Source of all values: a machine-learned model estimating the named method's output, not calculations or measurements. Some random noise has been added.

Note that the ML-r2SCAN impurity-modified work of separation for a film of Cd(0001) on LiNbO3(11-20) (lithium niobate structure) with Ti impurities at 4.9e14 cm⁻² at the interface (remark: not checked against measurements) is 0.5 J/m2.
The ML-r2SCAN result for the interfacial work of separation (both surfaces relaxed, impurity retained by the one that binds it more strongly) of an overlayer of Ni(111) on Hf-ended orthorhombic perovskite-type SrHfO3(010) with F at a dose of 6.0e14 cm^-2 at the buried interface (remark: not checked against measurements) is 0.7 J/m².
The ML-r2SCAN+rVV10 prediction for the interfacial work of separation of Sn(100) on Co-ended FeSi-type CoSi(111) with an amount of Cl equivalent to 1.29 ML between them (remark: this method has passed no lab check, and failed one on pairs that react) is 0.9 J/m².
ML-r2SCAN puts the interfacial work of separation (both surfaces relaxed, impurity retained by the one that binds it more strongly) for the interface between Cu(001) and rock salt-type ZrC(110) containing B at 0.46 monolayer coverage (remark: not checked against measurements) at 2.3 J/m².
With exchange and correlation described by ML-r2SCAN+rVV10, the relaxed separation work for the Ru(0001)-on-TiSi2(010) (C54 structure) interface carrying 0.85 ML of C (remark: this method has passed no lab check, and failed one on pairs that react) is 3.4 J/m².
For an overlayer of Pd(001) on rutile-type RuO2(101) with a sheet density of 9.6e14 B atoms per cm² at the buried interface (remark: not checked against measurements), we find the ML-r2SCAN interfacial work of separation (both surfaces relaxed, impurity retained by the one that binds it more strongly) to be 2.2 J/m².
Q: What is the ML-r2SCAN+rVV10 relaxed work of separation for Sb(0001) bonded to TiO2(110) (rutile structure) with 4.2e14 S atoms per square centimetre in between (remark: this method failed a lab check: a work of adhesion's change between two substrates)? A: 0.4 J/m2.
In the ML-r2SCAN+rVV10 description of TiN(001) bonded to α-cristobalite-type SiO2(001) with O at an areal density of 6.3 nm^-2 in between (remark: this method failed a lab check: a work of adhesion's change between two substrates), the relaxed separation work is 2.16 J/m2.
